Estimated by a model fitted to DFT

HfTe2(0001) covered by Cu(100) / estimated r2SCAN+rVV10 / work of separation per unit area 1.1 J m-2
monoclinic Ga2O3(100) covered by NbB2(11-20) / estimated r2SCAN+rVV10 (remark: this method failed a lab check: work of separation) / work of separation per unit area 1 J m-2
InF3(01-12) covered by SrTl(111) / estimated r2SCAN+rVV10 (remark: this method failed a lab check: work of separation) / work of separation per unit area 2.9 J m-2
LaYO3(110) covered by YPd3(110) / estimated r2SCAN+rVV10 (remark: this method failed a lab check: work of separation) / work of separation per unit area 1.6 J m-2